Sc5Si3 on Si(110), with segregated Ge | ML-r2SCAN with HSE06 band edges (remark: this method failed a lab check) | electron barrier: 0.25 eV
ZrGa deposited on c-BN(001) | ML-r2SCAN with HSE06 band edges (remark: this method failed a lab check) | electron barrier: 3.13 eV
TaV<sub>2</sub> deposited on AlN(10-10) | ML-r2SCAN with HSE06 band edges (remark: this method failed a lab check) | electron barrier: 2.47 eV
VCo<sub>2</sub>Ga deposited on SiGe(100) | ML-r2SCAN with HSE06 band edges (remark: this method failed a lab check) | electron barrier: 0.64 eV